Estimated by a model fitted to DFT

surrogate r2SCAN+rVV10 predicts that TiTe2(0001) (P-3m1)/Ta3B2(100) (P4/mbm) has a work of separation (WoS) of 1.68 J m-2.
surrogate r2SCAN+rVV10 gives CuAu(101) on HfGeO4(112) (scheelite structure) (remark: this method failed a lab check: a work of adhesion's change between two substrates) an interfacial cleavage energy of 1.16 J m-2.